Estimated by a model fitted to DFT

1. Nb (110)/Bi2O2Te (103) interface: ML-estimated r²SCAN+rVV10 (remark: this method failed a lab check: work of separation) ideal work of separation (W_sep) 3.15 J/m²
2. Cmcm BaCu4S3(010) on I4/mmm CsAuCl3(112): ML-estimated r²SCAN+rVV10 ideal work of separation (W_sep) 0.6 J/m²
3. rhombohedral LaAlO3 (10-14)/NdAlO3 (10-14) interface: ML-estimated r²SCAN+rVV10 ideal work of separation (W_sep) 3.67 J/m²
4. Al3Sc (111)/TaN-terminated ε-TaN-structured TaN (0001) stack: ML-estimated r²SCAN+rVV10 (remark: this method has passed no lab check, and failed one on pairs that react) separation work 2.68 J/m²